Estimates, from a fitted model

Table. ML-estimated thermal conductivity [W/(m K)].
Zr<sub>0.97</sub>Hf<sub>0.03</sub>O<sub>3</sub>: 5.1
Cd0.83Sr0.17F2: 1.57
Sm<sub>3</sub>PdRh<sub>5</sub>N<sub>2</sub>O<sub>18</sub>: 2.78
Br<sub>9</sub>IrK<sub>2</sub>Li<sub>3</sub>: 0.60
Fe<sub>1.9</sub>Mg<sub>0.1</sub>SiO<sub>4</sub> (Pnma, #62): 2.90
Tl<sub>2</sub>PdBr<sub>4</sub>: 0.66
Ta2NiSe6: 4.27
Al<sub>0.15</sub>In<sub>0.85</sub>: 70
Se<sub>0.77</sub>Te<sub>0.23</sub>: 1.27
Gd<sub>6</sub>SeO<sub>12</sub>: 2.40
MgCuSnS4: 1.36
InSiSe3: 1.32
CuSn<sub>0.55</sub>Cr<sub>1.45</sub>S<sub>4</sub>: 1.42
RbLaZnTe<sub>3</sub>: 0.81
AgY0.99Sc0.01F4: 1.46
GaHfAgSe<sub>4</sub>: 0.77